compound, space group, theory, remark, result
hexagonal TaB2(0001) contact to cubic SiC2N4(111), -, ML-r2SCAN+rVV10 with HSE06 band edges, this method failed a lab check, p-type SBH 3.0 eV
hexagonal MoS2(0001)/cubic HfPdSn(110) interface, -, ML-r2SCAN+rVV10 with HSE06 band edges, -, CBO (MoS2 relative to HfPdSn) 0.3 eV
AlMo4N5, "P63mc, hexagonal", ML-r²SCAN, -, imaginary part of the dielectric constant due to interband transitions at 1 eV 28
La4PdPTe2, P2/m, ML-r2SCAN+rVV10, -, cohesive energy per atom 5.3 eV/atom
amorphous Al52Sr27Si21 oxide, -, ML-r2SCAN+rVV10, a learned potential made the glass, average cation CN 4.9
Ca3Hf4Sc3MnS13, "Pc, monoclinic", ML-r2SCAN+rVV10, -, lowest bulk plasmon energy 11 eV
K2LiLuF6, Fm-3m, ML-r2SCAN+rVV10 shifted to the HSE06 gap, -, Abbe number 110
MgAl2Bi, "Pmn21, orthorhombic", ML-r2SCAN+rVV10, -, vt 1.8 km/s